Machine-learning estimates (not calculations)

Compound & Symmetry & Theory & Bulk modulus B$_0$ [GPa] \\
\hline
Na$_3$CaCuMo$_3$O$_{12}$ & Ia$\bar{3}$, No. 206 & ML-r2SCAN & 57 \\
Cs35Na2Sn7Sb21P3 & P-1 & ML-r2SCAN & 12 \\
Sc2Ce2SeSO4 & P1 & ML-r2SCAN & 105 \\
AgScSi$_2$O$_6$ & R$\bar{3}$, No. 148 & ML-r2SCAN & 124 \\